Compound & Functional & Remark & Conduction band offset ΔEc (positive if lower in the first layer) [eV] \\
\hline
CdS1−xSex (x = 0.4375)–MgSe1−xTex (x = 0.125) heterointerface, strained to InAs (001) & ML-HSE06+SOC & this method failed a lab check & 1.21 \\
InxGa1−xSb (x = 0.25)–AlSb heterointerface, strained to InAs (001) & ML-HSE06+SOC & this method failed a lab check & 0.49 \\
ZnO–InxAl1−xN (x = 0.1875) heterointerface, strained to GaN (10−10) & ML-HSE06+SOC & this method failed a lab check & 0.62 \\
ZnTe/In0.5Al0.1875Ga0.3125As on InP(110) & ML-HSE06+SOC & this method failed a lab check & -1.20 \\
In0.8125Al0.125Ga0.0625As/Al0.75Ga0.25Sb on InAs(001) & ML-HSE06+SOC & this method failed a lab check & 1.21 \\
In0.9375Ga0.0625As0.375P0.625–MgS1−xSex (x = 0.6875) heterointerface, strained to InP (001) & ML-HSE06+SOC & this method failed a lab check & 0.98 \\
In0.4375Al0.5625As0.5625P0.4375–Al0.8125Ga0.1875As0.1875Sb0.8125 heterointerface, strained to InAs (001) & ML-HSE06+SOC & this method failed a lab check & 0.51 \\
In0.5625Al0.1875Ga0.25As–In0.9375Ga0.0625As0.1875P0.8125 heterointerface, strained to GaAs (110) & ML-HSE06+SOC & this method failed a lab check & 0.00 \\